Estimates from a network trained on simulations for known or invented materials

1. a-Al0.8Ti0.2O1.6/Si interface: ML-r²SCAN with hybrid band edges (remark: a learned potential made the glass; this method failed a lab check) E_c(Al0.8Ti0.2O1.6) - E_c(Si) 0.9 eV
2. amorphous Ta0.8Ge0.2O2.2 on GaAs: ML-r²SCAN with hybrid band edges (remark: a learned potential made the glass; this method failed a lab check) E_c(Ta0.8Ge0.2O2.2) - E_c(GaAs) 1.3 eV
3. amorphous Ti0.9Si0.1O1.71N0.19 on GaN: ML-r²SCAN with hybrid band edges (remark: a learned potential made the glass; this method failed a lab check) E_c(Ti0.9Si0.1O1.71N0.19) - E_c(GaN) 0.6 eV
4. a-Ta0.7Ga0.3O2.2/4H-SiC interface: ML-r²SCAN with hybrid band edges (remark: a learned potential made the glass; this method failed a lab check) E_c(Ta0.7Ga0.3O2.2) - E_c(4H-SiC) 0.5 eV
5. a-Y0.7Nb0.3O1.8/InP interface: ML-r²SCAN with hybrid band edges (remark: a learned potential made the glass; this method failed a lab check) E_c(Y0.7Nb0.3O1.8) - E_c(InP) 2.0 eV
6. a-SiO0.44N1.04/GaN interface: ML-r²SCAN with hybrid band edges (remark: a learned potential made the glass; this method failed a lab check) E_c(Si1O0.44N1.04) - E_c(GaN) 2.6 eV
7. a-B2Sr2O5/1L-MoS2 interface: ML-r²SCAN with hybrid band edges (remark: a learned potential made the glass; this method failed a lab check) E_c(B2Sr2O5) - E_c(MoS2) 3.7 eV
8. a-Mg0.9Ti0.1O1.1/GaN interface: ML-r²SCAN with hybrid band edges (remark: a learned potential made the glass; this method failed a lab check) E_c(Mg0.9Ti0.1O1.1) - E_c(GaN) 1.3 eV
9. a-SiO0.44N1.04/4H-SiC interface: ML-r²SCAN with hybrid band edges (remark: a learned potential made the glass; this method failed a lab check) E_c(Si1O0.44N1.04) - E_c(4H-SiC) 2.0 eV
10. a-Al0.7Hf0.3O1.2N0.3/4H-SiC interface: ML-r²SCAN with hybrid band edges (remark: a learned potential made the glass; this method failed a lab check) E_c(Al0.7Hf0.3O1.2N0.3) - E_c(4H-SiC) 0.8 eV
11. a-Al0.5Y0.5O1.29N0.14/InGaAs2 interface: ML-r²SCAN with hybrid band edges (remark: a learned potential made the glass; this method failed a lab check) E_c(Al0.5Y0.5O1.29N0.14) - E_c(InGaAs2) 2.7 eV
12. a-Al0.8Lu0.2O0.6N0.6/GaN interface: ML-r²SCAN with hybrid band edges (remark: a learned potential made the glass; this method failed a lab check) E_c(Al0.8Lu0.2O0.6N0.6) - E_c(GaN) 1.4 eV
13. amorphous Nd2Ti2O7 on GaN: ML-r²SCAN with hybrid band edges (remark: a learned potential made the glass; this method failed a lab check; 4f levels left out) E_c(Nd2Ti2O7) - E_c(GaN) 1.2 eV
14. amorphous Hf2Ta2O9 on Ge: ML-r²SCAN with hybrid band edges (remark: a learned potential made the glass; this method failed a lab check) E_c(Hf2Ta2O9) - E_c(Ge) 2.1 eV
15. a-Sc0.6Ge0.4Te1.03N0.44/GaN interface: ML-r²SCAN with hybrid band edges (remark: a learned potential made the glass; this method failed a lab check) E_c(Sc0.6Ge0.4Te1.03N0.44) - E_c(GaN) 0.7 eV
16. a-Si0.7Hf0.3O2/InGaAs2 interface: ML-r²SCAN with hybrid band edges (remark: a learned potential made the glass; this method failed a lab check) E_c(Si0.7Hf0.3O2) - E_c(InGaAs2) 4.2 eV
17. a-La2Si2O7/Si interface: ML-r²SCAN with hybrid band edges (remark: a learned potential made the glass; this method failed a lab check) E_c(La2Si2O7) - E_c(Si) 2.4 eV
18. amorphous Al0.6Si0.4O1.7 on 4H-SiC: ML-r²SCAN with hybrid band edges (remark: a learned potential made the glass; this method failed a lab check) E_c(Al0.6Si0.4O1.7) - E_c(4H-SiC) 1.7 eV
19. a-B0.8Be0.2O1.8/4H-SiC interface: ML-r²SCAN with hybrid band edges (remark: a learned potential made the glass; this method failed a lab check) E_c(B0.8Be0.2O1.8) - E_c(4H-SiC) 3.4 eV
20. a-Nb0.7Hf0.3O2.35/1L-MoS2 interface: ML-r²SCAN with hybrid band edges (remark: a learned potential made the glass; this method failed a lab check) E_c(Nb0.7Hf0.3O2.35) - E_c(MoS2) 0.7 eV
21. a-La0.8Dy0.2O1.5/GaN interface: ML-r²SCAN with hybrid band edges (remark: a learned potential made the glass; this method failed a lab check; 4f levels left out) E_c(La0.8Dy0.2O1.5) - E_c(GaN) 1.6 eV
22. a-LaCeO3/4H-SiC interface: ML-r²SCAN with hybrid band edges (remark: a learned potential made the glass; this method failed a lab check) E_c(LaCeO3) - E_c(4H-SiC) -0.1 eV
23. a-Lu0.6Al0.4O1.5/4H-SiC interface: ML-r²SCAN with hybrid band edges (remark: a learned potential made the glass; this method failed a lab check) E_c(Lu0.6Al0.4O1.5) - E_c(4H-SiC) 0.6 eV
24. a-Hf0.8Y0.2O1.9/1L-WSe2 interface: ML-r²SCAN with hybrid band edges (remark: a learned potential made the glass; this method failed a lab check) E_c(Hf0.8Y0.2O1.9) - E_c(WSe2) 1.8 eV
25. amorphous Hf0.8Sc0.2O1.9 on monolayer WSe2: ML-r²SCAN with hybrid band edges (remark: a learned potential made the glass; this method failed a lab check) E_c(Hf0.8Sc0.2O1.9) - E_c(WSe2) 1.6 eV
26. a-Pr0.7Ga0.3O1.5/InAs interface: ML-r²SCAN with hybrid band edges (remark: a learned potential made the glass; this method failed a lab check; 4f levels left out) E_c(Pr0.7Ga0.3O1.5) - E_c(InAs) 3.0 eV
27. a-Si0.6La0.4O1.8/Si3Ge interface: ML-r²SCAN with hybrid band edges (remark: a learned potential made the glass; this method failed a lab check) E_c(Si0.6La0.4O1.8) - E_c(Si3Ge) 2.8 eV
28. a-AlPrO3/1L-MoS2 interface: ML-r²SCAN with hybrid band edges (remark: a learned potential made the glass; this method failed a lab check; 4f levels left out) E_c(AlPrO3) - E_c(MoS2) 3.3 eV
29. a-Sc0.6B0.4O1.5/1L-WSe2 interface: ML-r²SCAN with hybrid band edges (remark: a learned potential made the glass; this method failed a lab check) E_c(Sc0.6B0.4O1.5) - E_c(WSe2) 1.9 eV
30. a-Si0.8Nb0.2O2.1/4H-SiC interface: ML-r²SCAN with hybrid band edges (remark: a learned potential made the glass; this method failed a lab check) E_c(Si0.8Nb0.2O2.1) - E_c(4H-SiC) 1.4 eV
31. a-Al0.5Si0.5O1.07N0.46/GaN interface: ML-r²SCAN with hybrid band edges (remark: a learned potential made the glass; this method failed a lab check) E_c(Al0.5Si0.5O1.07N0.46) - E_c(GaN) 2.9 eV
32. a-Al0.9Si0.1N1.03/GaN interface: ML-r²SCAN with hybrid band edges (remark: a learned potential made the glass; this method failed a lab check) E_c(Al0.9Si0.1N1.03) - E_c(GaN) 1.1 eV